| Crystal | Theory | Remark | Work of separation [J m⁻²] |
|---|---|---|---|
| P63/mmc Nb2AlC(0001) on Ia-3 La2O3(110) | ML-r2SCAN+rVV10 | this method failed a lab check | 1.6 |
| Fd-3m PrMg2(100) on Fm-3m PbSe(100) | ML-r2SCAN+rVV10 | this method failed a lab check | 1.5 |
| P63/mmc Nb4AlC3(0001) on I-43d Cu15Si4(110) | ML-r2SCAN+rVV10 | this method failed a lab check | 3.9 |
| F-43m BN(100) on Pnnm OsSb2(010) | ML-r2SCAN+rVV10 | this method failed a lab check | 1.2 |
| body-centered cubic W(100)/cubic LaAlO3(110) interface | ML-r2SCAN+rVV10 | this method failed a lab check | 2.3 |
| Pnma Ni2Si(001) on I-42d CuInSe2(103) | ML-r2SCAN+rVV10 | this method failed a lab check | 1.8 |
| cubic TaC(100)/trigonal Si3N4(10-10) interface | ML-r2SCAN+rVV10 | this method failed a lab check | 2.0 |
| face-centered cubic Al(100)/tetragonal Ca4Sb2O(001) interface | ML-r2SCAN+rVV10 | this method failed a lab check | 0.8 |
| P4/mmm TiAl(001) on Fm-3m NaCl(100) | ML-r2SCAN+rVV10 | this method failed a lab check | 0.5 |
| cubic MnSe(100)/cubic GaP(110) interface | ML-r2SCAN+rVV10 | this method failed a lab check | 0.8 |
| hexagonal MnTe(0001)/monoclinic NbAs2(001) interface | ML-r2SCAN+rVV10 | this method failed a lab check | 1.6 |
| P63/mmc Ti3Al(0001) on C2/c Sr2ZnO3(010) | ML-r2SCAN+rVV10 | this method failed a lab check | 1.3 |